Surrogate-model predictions

{"compound": "P6/mmm TaB2(10-11) on P-3m1 Ta2C(10-10)", "method": "estimated r²SCAN+rVV10", "W_sep [J/m²]": 4.8}
{"compound": "KErS2(0001) [R-3m]/MgTe2O5(010) [Pbcn]", "method": "estimated r²SCAN+rVV10", "W_sep [J/m²]": 0.4}
{"compound": "Al(111) [Fm-3m]/Hf(10-10) [P63/mmc]", "method": "estimated r²SCAN+rVV10", "W_sep [J/m²]": 3.2}
{"compound": "Ca4P2O(110) [I4/mmm]/Cu2ZnSiS4(010) [Pmn21]", "method": "estimated r²SCAN+rVV10", "W_sep [J/m²]": 0.8}